Task: estimate the ML-r2SCAN+U result for BaMg14SnO16 (space group P-31m).
Answer: estimated bandgap energy 2.13 eV

Q: What does ML-r2SCAN+rVV10 with HSE06 band edges give for tetragonal Ba₄Sb₂O(001) covered by rhombohedral RbTmO₂(0001) (remark: 4f levels left out)?
A: The ΔEv (RbTmO₂ relative to Ba₄Sb₂O) is 0.49 eV.